Estimated by a model fitted to DFT

{"formula": "wurtzite GaN", "case": "first-neighbour pair formed by one F atom in place of a host N atom and the P_Ga substitutional defect", "xc": "ML-estimated HSE06", "remark": "shallow levels aren't counted", "transition level below conduction band (+4/+2) [eV]": 2.05}
{"formula": "hexagonal BN", "case": "Mg at a site normally held by B and a vacant B site on neighbouring sites", "xc": "ML-predicted HSE06", "remark": "shallow levels aren't counted", "0/-1 thermodynamic level below the CBM [eV]": 3.27}
{"formula": "wurtzite BeO", "sg": "P63mc", "case": "Ag_Be-Ge_Be pair", "xc": "estimated HSE06", "remark": "shallow levels aren't counted", "+1/-1 transition level relative to the CBM (downward) [eV]": 3.95}
{"formula": "monoclinic HfO2", "case": "Ni interstitial beside interstitial N", "xc": "ML-estimated HSE06", "remark": "shallow levels aren't counted", "-1/-2 thermodynamic level below the CBM [eV]": 2.07}
{"formula": "fluorite CaF2", "case": "nearest-neighbor pair of substitutional Lu on the Ca sublattice and substitutional Al on the Ca sublattice", "xc": "estimated HSE06", "remark": "shallow levels aren't counted", "+2/0 transition level relative to the CBM (downward) [eV]": 1.41}
{"formula": "zinc-blende GaP", "case": "Mo in place of one Ga atom paired with interstitial Na", "xc": "ML-estimated HSE06", "remark": "shallow levels aren't counted", "transition level below conduction band (+2/+1) [eV]": 1.46}
{"formula": "Hf0.5Zr0.5O2 in hafnia's polar orthorhombic form, with Hf and Zr in alternate (001) planes", "case": "complex of germanium substituting for hafnium and a silicon atom occupying a zirconium site", "xc": "ML-estimated HSE06", "remark": "shallow levels aren't counted", "charge transition level (0/-2) below the conduction band minimum [eV]": 1.38}
{"formula": "tetragonal SrTiO3", "case": "Ga on Ti's site next to interstitial Ti", "xc": "ML-predicted HSE06", "remark": "shallow levels aren't counted", "+3/+2 level below the conduction band minimum [eV]": 0.48}